Approximate values from a learned model for real and hypothetical materials:

Calculations on double perovskite Ca2LaTaO6 with ML-r2SCAN meta-GGA yield a C66 of 72.8 GPa.
Calculations on tetragonal PrCo2Nb2 (I4/mmm) with ML-r2SCAN meta-GGA yield a C66 of 63.5 GPa.
Calculations on triclinic C6H6N4O3Ba (P-1) with ML-r2SCAN+rVV10 yield a C66 of 11.8 GPa.
With ML-r2SCAN meta-GGA, we obtain for orthorhombic ordered Mg0.25Cd0.75Se (Cmmm) a C66 of 32.5 GPa.